Throughout this document, values are a machine-learned model's estimates of what the named functional would produce, not calculations or measurements. Some random noise has been added.

For Cu on Si(100) with a single Sb atom replacing Si at the interface (remark: an idealized interface), we find the ML-r2SCAN segregation energy (energy change on moving the dopant from inside the semiconductor to its most stable interface site) to be -0.6 eV.
System: C occupying one Si site sitting between the VGe2 (CrSi2 type) film and the Si(100) surface (remark: an idealized interface); functional: ML-r2SCAN; segregation energy per atom (most stable interface position minus a position inside the semiconductor): -1.1 eV.
For a system consisting of substitutional As located at the Ge(110)/ZrRu (relaxed from COD 1539013) boundary (remark: an idealized interface), the ML-r2SCAN dopant segregation energy (best interface site relative to the semiconductor interior, negative if the interface is preferred) is -1.3 eV.
When Mg on a host lattice site in the interfacial region of NiSi2/Ge(111) (remark: an idealized interface) is treated with ML-r2SCAN, the bulk-to-interface transfer energy (dopant energy at the best interface site minus that in the semiconductor) is -1.4 eV.
The interfacial segregation energy (energy at the preferred interface site, taking the semiconductor interior as zero) for one Co atom in an interstitial position at the interface between In and Si(110) (remark: an idealized interface), according to ML-r2SCAN, is about -1.7 eV.
Within ML-r2SCAN, the dopant segregation energy for PdCoO2 on Si(111) with one Mg atom in place of a host Si atom at the interface (remark: an idealized interface) comes to about -3.2 eV.
Our ML-r2SCAN estimate of the segregation energy (minimum dopant energy over interface sites minus its energy within the semiconductor) for one Co atom in an interstitial position at the junction of Hf0.5Zr0.5O1.45N0.36 and Si(100) (remark: an idealized interface; a learned potential made the glass) is -0.6 eV.
According to ML-r2SCAN, the best-site segregation energy for Pt2Si (ThH2 type) on SiGe(100) with S occupying one Si site at the interface (remark: an idealized interface) equals about -0.2 eV.
Turning to the Li_i defect at the Si(111) face beneath a layer of Rh (remark: an idealized interface), the ML-r2SCAN bulk-to-interface transfer energy (dopant energy at the best interface site minus that in the semiconductor) amounts to -1.1 eV.
The segregation energy (minimum dopant energy over interface sites minus its energy within the semiconductor) that ML-r2SCAN assigns to an interface between V and Si(110) containing the S-on-Si substitution (remark: an idealized interface) is about -2.08 eV.
For the Au_i defect at the interface of Si(110) with an overlayer of TiB (remark: an idealized interface), the segregation energy per atom (most stable interface position minus a position inside the semiconductor) expected from ML-r2SCAN is about -2.4 eV.
System: Ru at an interstitial site at the junction of NiSi (MnP type) and SiGe(100) (remark: an idealized interface); functional: ML-r2SCAN; segregation energy per atom (most stable interface position minus a position inside the semiconductor): -2.2 eV.
The segregation energy per dopant atom obtained with ML-r2SCAN for interstitial Au placed at the HfN (rock salt)-on-Si(111) interface (remark: an idealized interface) is -2.5 eV.
Next is interstitial Zn sitting between the ZrGe2 film and the SiGe(100) surface (remark: an idealized interface), where ML-r2SCAN puts the interface segregation energy (lowest-energy interface site minus semiconductor bulk site) at -2.0 eV.
Modelling interstitial Ru at the Si(100) face beneath a layer of Mo3Ga (relaxed from COD 4003990) (remark: an idealized interface) with ML-r2SCAN, one finds that the segregation energy (energy change on moving the dopant from inside the semiconductor to its most stable interface site) is about -2.6 eV.
